Calculated results with some random noise added

crystal, system, theory, remark, association energy for Cl_Te(-1) + v_Te(0) → Cl_Te–v_Te(-1) [eV]
sphalerite ZnTe, complex of a Cl atom occupying a Te site and a V_Te vacancy, approximate HSE06, the host may rearrange around Cl_Te–v_Te(-1); the host may rearrange around Cl_Te(-1); v_Te can rearrange into a lower defect, 1.3